V3Pd on 6H-SiC(0001) was studied in ML-DFT (r2SCAN), where its interface energy per unit area equals 1.44 J/m^2. Pr at the Cd position in ordered Cd0.125Zn0.875Se [F-43m] (in the growth that favours it most) was studied in ML-r²SCAN with HSE06 band edges (remark: further charges may be stable), where its energy of defect formation with the Fermi level at the gap centre equals 1.37 eV. Ta3Pd2Se [P4/nmm] was studied in ML-DFT-PBEsol, where its compression modulus equals 90 GPa. Within ML-HSE06+D3, BaIn2SnSe2S4 [P3_1] is found to have an estimated E_g of 2.57 eV. Within ML-r²SCAN+rVV10, amorphous Si58N42 at 2.782 g/cm³ (remark: a learned potential made the glass) is found to have a formation energy relative to the pure elements of -0.66 eV per atom. Within ML-r²SCAN+rVV10, glassy In0.56Lu0.25Sn0.1Zn0.09O1.505 (remark: a learned potential made the glass) is found to have a formation energy relative to the pure elements of -2.24 eV per atom. Within ML-HSE06 on a learned potential's paths, Sr vacancy diffusion in Sr2Ni3O5 [Cmmm] (ion charge: 2, path: the easiest) is found to have an E_mig of 2.10 eV. Within ML-hybrid DFT (HSE06), B2Pt2O7 [Imma] is found to have an estimated E_g of 2.51 eV.